{"compound": "a-HfO₂ with a Pt₃Ni metal gate, with 2 O/nm² at the interface", "method": "ML-DFT-r2SCAN", "remark": "a learned potential made the glass", "unrelaxed work of separation [J/m2]": 2.05}
{"compound": "a-HfO₂ with a Re₃Bi metal gate", "method": "ML-DFT-r2SCAN", "remark": "a learned potential made the glass", "unrelaxed work of separation [J/m2]": 0.18}
{"compound": "a-SiO₂ with a crystalline Nb₃ZrC₄ metal gate", "method": "ML-DFT-r2SCAN", "remark": "a learned potential made the glass", "unrelaxed work of separation [J/m2]": 0.92}
{"compound": "a-SiO₂ with a Ru₃Si metal gate", "method": "ML-DFT-r2SCAN", "remark": "a learned potential made the glass", "unrelaxed work of separation [J/m2]": 0.65}
{"compound": "a-ZrO₂ with a crystalline IrNb metal gate, with 2 O/nm² at the interface", "method": "ML-DFT-r2SCAN", "remark": "a learned potential made the glass", "unrelaxed work of separation [J/m2]": 4.20}
{"compound": "crystalline MoNbC2 on amorphous HfO2 with 2 O/nm² between them", "method": "ML-DFT-r2SCAN", "remark": "a learned potential made the glass", "unrelaxed work of separation [J/m2]": 2.82}
{"compound": "a-HfO₂ with a PbPt metal gate", "method": "ML-DFT-r2SCAN", "remark": "a learned potential made the glass", "unrelaxed work of separation [J/m2]": 0.31}
{"compound": "crystalline ZrPd on amorphous ZrO2 with 7 O/nm² between them", "method": "ML-DFT-r2SCAN", "remark": "a learned potential made the glass", "unrelaxed work of separation [J/m2]": 4.08}
{"compound": "a-Al₂O₃ with a crystalline WAg metal gate, with 2 O/nm² at the interface", "method": "ML-DFT-r2SCAN", "remark": "a learned potential made the glass", "unrelaxed work of separation [J/m2]": 1.82}
{"compound": "a-SiO₂ with a Mo₃Pt metal gate", "method": "ML-DFT-r2SCAN", "remark": "a learned potential made the glass", "unrelaxed work of separation [J/m2]": 1.34}
{"compound": "a-HfO₂ with a LaMo metal gate", "method": "ML-DFT-r2SCAN", "remark": "a learned potential made the glass", "unrelaxed work of separation [J/m2]": 2.84}
{"compound": "a-HfO₂ with a Ta₃Y metal gate", "method": "ML-DFT-r2SCAN", "remark": "a learned potential made the glass", "unrelaxed work of separation [J/m2]": 3.29}
{"compound": "crystalline Ti3HfC4 on amorphous HfO2 with 2 O/nm² between them", "method": "ML-DFT-r2SCAN", "remark": "a learned potential made the glass", "unrelaxed work of separation [J/m2]": 3.99}
{"compound": "crystalline Hf3WC4 on amorphous HfSiO4 with 4.5 O/nm² between them", "method": "ML-DFT-r2SCAN", "remark": "a learned potential made the glass", "unrelaxed work of separation [J/m2]": 2.19}
{"compound": "Au3Sc on amorphous SiO2", "method": "ML-DFT-r2SCAN", "remark": "a learned potential made the glass", "unrelaxed work of separation [J/m2]": 0.92}
{"compound": "crystalline HfNbN2 on amorphous Al2O3 with 2 O/nm² between them", "method": "ML-DFT-r2SCAN", "remark": "a learned potential made the glass", "unrelaxed work of separation [J/m2]": 3.56}
{"compound": "a-HfO₂ with a PtZn metal gate, with 2 O/nm² at the interface", "method": "ML-DFT-r2SCAN", "remark": "a learned potential made the glass", "unrelaxed work of separation [J/m2]": 2.54}
{"compound": "a-ZrO₂ with a crystalline HfNb metal gate", "method": "ML-DFT-r2SCAN", "remark": "a learned potential made the glass", "unrelaxed work of separation [J/m2]": 4.11}
{"compound": "a-ZrO₂ with a GaTi metal gate", "method": "ML-DFT-r2SCAN", "remark": "a learned potential made the glass", "unrelaxed work of separation [J/m2]": 2.59}
{"compound": "a-ZrO₂ with an Al₃Co metal gate", "method": "ML-DFT-r2SCAN", "remark": "a learned potential made the glass", "unrelaxed work of separation [J/m2]": 1.88}
{"compound": "TaFe on amorphous HfO2", "method": "ML-DFT-r2SCAN", "remark": "a learned potential made the glass", "unrelaxed work of separation [J/m2]": 3.28}
{"compound": "a-Al₂O₃ with a crystalline Cd₃TaC₄ metal gate", "method": "ML-DFT-r2SCAN", "remark": "a learned potential made the glass", "unrelaxed work of separation [J/m2]": 1.18}
{"compound": "a-ZrO₂ with a largely disordered Hf₃Be metal gate", "method": "ML-DFT-r2SCAN", "remark": "a learned potential made the glass", "unrelaxed work of separation [J/m2]": 4.70}
{"compound": "a-ZrO₂ with a Hf₃Cu metal gate, with 7 O/nm² at the interface", "method": "ML-DFT-r2SCAN", "remark": "a learned potential made the glass", "unrelaxed work of separation [J/m2]": 3.74}